Machine-learning estimates for materials that may not exist.

With ML-r²SCAN with HSE06 band edges, we obtain for a Mg monovacancy in hexagonal NaMgP in No. 186 (in the growth that favours it most) (remark: further charges may be stable) a formation energy (E_F = E_g/2) of 1.38 eV.

Calculations on TiTaW3 in Cm with ML-r2SCAN yield a predicted band gap E_g of 0.00 eV.

With ML-HSE06 + spin-orbit coupling, we obtain for an In₀.₁₂₅Al₀.₈₇₅As₀.₈₁₂₅Sb₀.₁₈₇₅/Hg₀.₅Mg₀.₅S₀.₅₆₂₅Te₀.₄₃₇₅ heterostructure on InP(001) (remark: this method failed a lab check) a valence-band edge of In₀.₁₂₅Al₀.₈₇₅As₀.₈₁₂₅Sb₀.₁₈₇₅ above that of Hg₀.₅Mg₀.₅S₀.₅₆₂₅Te₀.₄₃₇₅ of 0.26 eV.

Calculations on tetragonal CaAlPt₂ in No. 123 with ML-r2SCAN yield a bulk resistivity at room temperature of 8.7 micro-ohm cm.

With ML-RPBE, we obtain for a (100)-oriented tetragonal PdPt₉Ga₂ surface in No. 123 a sulfur adsorption energy calculated with the RPBE functional of -1.50 eV.

With ML-r²SCAN+U, we obtain for KRbPuF7 in C2/m an electron band mass of 32 m_0.

With ML-HSE06 + spin-orbit coupling, we obtain for an InₓGa₁₋ₓAs (x = 0.125)/InₓGa₁₋ₓP (x = 0.375) heterostructure on GaP₀.₅₆₂₅Sb₀.₄₃₇₅(001) (remark: this method failed a lab check) a valence-band edge of In₀.₁₂₅Ga₀.₈₇₅As above that of In₀.₃₇₅Ga₀.₆₂₅P of 0.36 eV.

Calculations on orthorhombic MgAg₂NiF₆ in No. 59 with ML-r²SCAN+U yield an electron band mass of 0.51 m_0.